All results below come from a machine-learned surrogate that estimates what the named method would give; none is a calculation or measurement. Some random noise has been added.

ML-predicted r2SCAN | the B_Si substitutional defect at the interface between amorphous Sc0.6La0.4O1.5 and Si(001) (remark: an idealized interface; a learned potential made the glass) | interface segregation energy (lowest-energy interface site minus semiconductor bulk site) | -0.1 eV
Based on ML-predicted r2SCAN, the segregation energy (energy change on moving the dopant from inside the semiconductor to its most stable interface site) for Al substituting for Si at the interface between Hf3Ge2 and Si(001) (remark: an idealized interface) is estimated at about -1.3 eV.
The interfacial segregation energy (energy at the preferred interface site, taking the semiconductor interior as zero) obtained with ML-predicted r2SCAN for the ScSi/Si(111) heterointerface hosting Te substituting for Si (remark: an idealized interface) is -2.02 eV.
Checked the ML-predicted r2SCAN segregation energy (best interface site versus semiconductor bulk, negative values favour pile-up) for the Hf3Si2 (U3Si2 type)/Si(111) interface with an interstitial Mo atom (remark: an idealized interface) and got -2.46 eV.
[ML-predicted r2SCAN] The interface segregation energy (lowest-energy interface site minus semiconductor bulk site) for the S-on-Ge substitution at the buried interface of EuSi2-covered Ge(110) (remark: an idealized interface) is -3.8 eV.
The ML-predicted r2SCAN number for the best-site segregation energy of the Ag interstitial at the boundary between Si(001) and a film of alpha-FeSi2 (remark: an idealized interface) is -2.14 eV.
Evaluating the segregation energy per atom (most stable interface position minus a position inside the semiconductor) for a single Mg atom replacing Si at the interface between LaIr2 (relaxed from COD 2310884) and SiGe(001) (remark: an idealized interface) with ML-predicted r2SCAN gives -2.9 eV.
When interstitial B in the interfacial region of V2B3/Si(001) (remark: an idealized interface) is treated with ML-predicted r2SCAN, the bulk-to-interface segregation energy is about -4.1 eV.
The dopant segregation energy (positive if the dopant prefers the semiconductor interior to every interface site) obtained with ML-predicted r2SCAN for the C49-TiSi2 (C49)/SiGe(001) interface with a single N atom replacing Si (remark: an idealized interface) is -3.5 eV.
Turning to the amorphous HfSiO4/Si(001) interface with a substitutional Ge atom (remark: an idealized interface; a learned potential made the glass), the ML-predicted r2SCAN bulk-to-interface segregation energy amounts to -0.4 eV.
The value we adopt for the ML-predicted r2SCAN segregation energy (final minus initial energy as the dopant leaves the semiconductor interior for the best interface site) of an interstitial Zr atom located at the Si(111)/Zr5Si3 boundary (remark: an idealized interface) is -2.66 eV.
For the Nb_i defect in the interfacial region of Li (bcc)/Si(111) (remark: an idealized interface), ML-predicted r2SCAN gives the dopant segregation energy (positive if the dopant prefers the semiconductor interior to every interface site) as about -0.51 eV.
Within ML-predicted r2SCAN, the interface segregation energy for a single F interstitial at the interface that Ge(111) forms with VSi2 (remark: an idealized interface) comes to about -0.9 eV.
Question: For Ta on Ge(111) with a single Au interstitial at the interface (remark: an idealized interface), what is the dopant segregation energy (positive if the dopant prefers the semiconductor interior to every interface site) in ML-predicted r2SCAN? Answer: about -1.9 eV.
Entry for Mg at a site normally held by Ge at the junction of IrSn (relaxed from COD 1522618) and Ge(001) (remark: an idealized interface): ML-predicted r2SCAN interfacial segregation energy = -1.9 eV.
Evaluating the segregation energy (dopant energy at the best interface site minus that inside the semiconductor) for the Pd (fcc)/Si(110) interface with Te on a host lattice site (remark: an idealized interface) with ML-predicted r2SCAN gives about -2.15 eV.
The dopant segregation energy (positive if the dopant prefers the semiconductor interior to every interface site) that ML-predicted r2SCAN assigns to substitutional B on the Si site at an interface site in the PtAl2 (relaxed from COD 9009032)/Si(110) stack (remark: an idealized interface) is -0.61 eV.
Next is interstitial Al placed at the YIn (relaxed from COD 1539397)-on-Ge(110) interface (remark: an idealized interface), where ML-predicted r2SCAN puts the dopant segregation energy (best interface site relative to the semiconductor interior, negative if the interface is preferred) at -3.0 eV.
